orthorhombic HfSc5AlC2S4 [C222, #21] by ML-r²SCAN+rVV10 -> calculated density 4.53 g/cm^3
orthorhombic Y2NaBiS5 [Cmc21, #36] by ML-r²SCAN shifted to the HSE06 gap -> c-axis refractive index at 589 nm 2.94
triclinic C10H32NiN6O16Cr2 [P-1, #2] by ML-r²SCAN+U+rVV10 -> energy separation to the next valence band of the same spin 0.158 eV
orthorhombic PrCoGe2 [Cmcm, #63] by ML-r2SCAN -> σ_abs/V for a small spherical nanoparticle in water at λ = 700–1350 nm 7.54 μm²/μm³
tetragonal LaSbO4 [I41md, #109] by ML-r2SCAN -> largest squared electromechanical coupling factor for thickness-shear vibration 1.8 %
Ba3BN3 [P4/mmm] by ML-r2SCAN -> effective mass of the hole polaron 1.92 m0
monoclinic CeAsO4(012) surface [P21/c, #14] by ML-r2SCAN -> estimated surface band gap 1.22 eV
Sm2Mn2O7 [Fd-3m] by ML-r²SCAN+U and HSE06 -> maximum polar-mode LO frequency ω_LO 692 cm-1
rhombohedral Hf3Mg3V6Ga5 [R3m, #160] by ML-r2SCAN -> ρ × λ (best axis) 35.1 ×10⁻¹⁶ Ω m²
orthorhombic Ta5As [Cmmm, #65] by ML-r2SCAN -> ρ_0λ product 14.5 ×10⁻¹⁶ Ω m²
monoclinic Rb2NpPuS4 [C2, #5] by ML-r²SCAN+rVV10 shifted to the HSE06 gap -> Δn (long-wavelength limit) 0.48
monoclinic Ta25In3Hg2 [C2/m, #12] by ML-r2SCAN -> elastic stiffness constant C66 63.2 GPa
monoclinic Fe10GeP8IrO38 [C2/c, #15] by ML-HSE06 -> RI 1.93
monoclinic BaCaMg [C2/m, #12] by ML-r2SCAN -> reflectivity at the dip 45.9 %
monoclinic Pd3AgGa3 [C2/m, #12] by ML-r2SCAN -> electronic density of states at the Fermi level N(E_F) 0.297 per eV per atom
hexagonal Nb9W4B [P63/mmc, #194] by ML-r2SCAN -> cohesive energy per atom 6.95 eV atom⁻¹